Estimates from a network trained on simulations (not first-principles results):

ML-hybrid DFT (HSE06) run on CuLaSrSe₃ (#62) finished: estimated bandgap = 1.9 eV
an ML model of an optimally tuned hybrid with spin-orbit coupling run on Hg₂SiO₃ (#11) finished: estimated bandgap = 2.9 eV
ML-hybrid DFT (HSE06) run on Ag4CrS4 (I-42m) finished: estimated bandgap = 0.8 eV
ML-HSE06 with spin-orbit coupling run on Al₂LiSbTe₂ (#58) finished: estimated bandgap = 1.8 eV